| Crystal | Theory | Electron barrier [eV] |
|---|---|---|
| Mg(0001) in contact with La$_{2}$O$_{3}$(0001) (A-type sesquioxide structure) | ML-r2SCAN+rVV10 with HSE06 band edges | 1.2 |
| Sn(100) in contact with HfSiO$_{4}$(100) (zircon structure) | ML-r2SCAN+rVV10 with HSE06 band edges | 2.5 |
| Pt$_{3}$Sn(111) in contact with HfO$_{2}$(111) (baddeleyite structure) | ML-r2SCAN+rVV10 with HSE06 band edges | 2.3 |
| Os(0001) on Sr-ended SrHfO3(101) (orthorhombic perovskite structure) | ML-r2SCAN+rVV10 with HSE06 band edges | 2.8 |